| compound | method | remark | electron barrier from the first layer into the second [eV] |
|---|---|---|---|
| In$_{0.75}$Al$_{0.25}$As$_{0.625}$P$_{0.375}$/In$_{0.5}$Al$_{0.5}$As$_{0.0625}$P$_{0.9375}$ grown on Zn$_{0.125}$Cd$_{0.875}$Se(001) | ML-HSE06 + SOC | this method failed a lab check | 0.33 |
| In$_{0.9375}$Al$_{0.0625}$As$_{0.5}$P$_{0.5}$/In$_x$Al$_{1-x}$As (x = 0.625) grown on InP(001) | ML-HSE06 + SOC | this method failed a lab check | 0.20 |
| InAs0.375P0.625/GaSb on InP(001) | ML-HSE06 + SOC | this method failed a lab check | 0.74 |
| Si$_{1-x}$Ge$_x$ (x = 0.21875)/GaAs$_{1-x}$P$_x$ (x = 0.125) grown on Ge(001) | ML-HSE06 + SOC | this method failed a lab check | 0.59 |